Output of a DFT surrogate (not first-principles results):

ML-r2SCAN+rVV10 gives amorphous Pb63Ti32Te5 oxide (remark: a learned potential made the glass) a formation energy of -2.05 eV/atom. ML-r2SCAN+rVV10 predicts that a-Al₀.₆₂Ba₀.₃₈O₀.₂₉₁N₀.₆₇₉ (remark: a learned potential made the glass) has a formation energy of -1.84 eV/atom. ML-r²SCAN predicts that a-Si₈₁B₁₁Co₈ (remark: a learned potential made the glass) has a formation energy of 0.24 eV/atom. ML-r2SCAN+rVV10 gives amorphous 77ZnO–15SiO₂–8SnO₂ (mol%) (remark: a learned potential made the glass) a formation energy of -1.86 eV/atom.